monoclinic Co₃AsO₈ in C2/m, monoclinic was studied in ML-DFT-HSE06, where its predicted energy gap equals 2.53 eV.

Within ML-r2SCAN+rVV10, a-Si₀.₅Y₀.₂₅Al₀.₂₅Ox (remark: a learned potential made the glass) is found to have a per-atom formation energy of -3.25 eV/atom.

Within ML-r2SCAN+rVV10 with HSE06 band edges, terbium arsenide (100)/palladium disulfide (001) (remark: this method failed a lab check; 4f levels left out) is found to have an n-type Schottky barrier of 0.16 eV.

Zn2NBr in P-421c was studied in ML-r2SCAN+rVV10, where its bulk modulus K equals 75 GPa.

Fm-3m GeTe(100) on Ia-3d Y3Al5O12(110) was studied in ML-r2SCAN+rVV10 with HSE06 band edges, where its barrier height for holes going from GeTe to Y₃Al₅O₁₂ equals 3.98 eV.

Within ML-DFT-r2SCAN, hafnium oxide covered by largely disordered CoSr (remark: a learned potential made the glass) is found to have an unrelaxed W_sep of 2.87 J/m².

Zr5Si3 on diamond(110) was studied in ML-DFT-r2SCAN, where its interfacial energy equals 3.69 J/m².

Within ML-r2SCAN+rVV10, orthorhombic MgLu₂O₄ (magnesium lutetium oxide) in Imma, orthorhombic is found to have an εs of 12.5.

Within an ML model of the study of a defect (r2SCAN, against HSE06's band edges), substitutional P on the S site (PS) in trigonal La₄O₄TeS in P3̄m1, trigonal (remark: further charges may be stable) is found to have an energy of formation of the defect with the Fermi energy at the gap centre, in the growth limit that favours it of -0.16 eV.

The (100) facet of cubic Th₃N₄ (thorium nitride) in Fd3̄m, cubic was studied in ML-DFT-r2SCAN, where its ionization energy equals 3.16 eV.

Within ML-DFT-r2SCAN, cubic Co₂₀Hf₃B₆ (cobalt hafnium boride) in Fm3̄m, cubic is found to have an average linear thermal expansion coefficient at 300 K of 10.7 10⁻⁶/K.

NbIr on H-terminated diamond(110) was studied in ML-r2SCAN with HSE06 band edges (remark: this method failed a lab check), where its n-type Schottky barrier equals 4.71 eV.

Within ML-r2SCAN+rVV10, a pentaniobium trisilicide (110)/thallium iodide (010) stack (remark: this method failed a lab check) is found to have a work of separation of 1.23 J/m².

Within ML-r2SCAN+U and HSE06, rhombohedral AlV(BO₃)₂ in R3̄, rhombohedral is found to have an εs of 9.0.

monoclinic RbLiAlF₅ (rubidium lithium aluminum fluoride) in C2/c, monoclinic was studied in ML-r2SCAN+rVV10 and HSE06, where its clamped-ion dielectric permittivity ε(∞) equals 1.90.

Within ML-DFT-r2SCAN, tetragonal NaSr₄Sc₂B₈O₁₈ICl₂ in P4₂nm, tetragonal is found to have an εs of 8.5.